Machine-learning estimates, not calculations

surrogate r²SCAN+rVV10 run on Sc(0001)/TaN-terminated Ta2N(−12−11) stack (remark: this method has passed no lab check, and failed one on pairs that react) finished: interfacial work of separation = 3.7 J/m2
surrogate r²SCAN+rVV10 run on ZrTe5(010) (Cmcm) on top of Co2AlSi2(0001) (P-3m1) finished: interfacial work of separation = 0.6 J/m2
surrogate r²SCAN+rVV10 run on W2B(001) (I4/mcm) on top of Ni2Ge(001) (Pnma) finished: interfacial work of separation = 5.3 J/m2
surrogate r²SCAN+rVV10 run on P4/nmm HfSiS(001) on Fm-3m Co2MnSi(111) finished: interfacial work of separation = 1.7 J/m2
surrogate r²SCAN+rVV10 run on Nb(110) on NaTaO3(010) (orthorhombic perovskite structure) (remark: this method failed a lab check: a work of adhesion's change between two substrates) finished: interfacial work of separation = 1.1 J/m2
surrogate r²SCAN+rVV10 run on I41md NbP(103) on I4/mmm BaO2(001) (remark: this method failed a lab check: work of separation) finished: interfacial work of separation = 0.7 J/m2
surrogate r²SCAN+rVV10 run on Co2AlSi2(0001) (P-3m1) on top of Hf3AlN(010) (Cmcm) finished: interfacial work of separation = 4.2 J/m2
surrogate r²SCAN+rVV10 run on Pm-3m ThTe(111) on Pm-3m TaIr3(111) finished: interfacial work of separation = 3.8 J/m2
surrogate r²SCAN+rVV10 run on Pt2Si(112) (I4/mmm) on top of Ni3Se2(10-11) (R32) finished: interfacial work of separation = 1.6 J/m2
surrogate r²SCAN+rVV10 run on PtSn2(111) (Fm-3m) on top of Na(110) (Im-3m) finished: interfacial work of separation = 1.2 J/m2
surrogate r²SCAN+rVV10 run on ZnGa2O4(110) (Fd-3m) on top of SrHfO3(001) (Pnma) finished: interfacial work of separation = 2.8 J/m2
surrogate r²SCAN+rVV10 run on TaN(10-11) (P-62m) on top of Ti2O3(01-12) (R-3c) finished: interfacial work of separation = 2.2 J/m2
surrogate r²SCAN+rVV10 run on W(100) (Pm-3n) on top of Ti(0001) (P6_3/mmc) finished: interfacial work of separation = 5.4 J/m2
surrogate r²SCAN+rVV10 run on Zn(0001) on Pd-ended PdCoO2(0001) (delafossite structure) (remark: this method has passed no lab check, and failed one on pairs that react) finished: interfacial work of separation = 3.7 J/m2
surrogate r²SCAN+rVV10 run on Pbam Ru5Si3(010) on P-3m1 Ge2As2Te5(0001) (remark: this method failed a lab check: work of separation) finished: interfacial work of separation = 1.5 J/m2
surrogate r²SCAN+rVV10 run on P63/mmc Zr(10-10) on F-43m ZnTe(110) (remark: this method failed a lab check: work of separation) finished: interfacial work of separation = 2.1 J/m2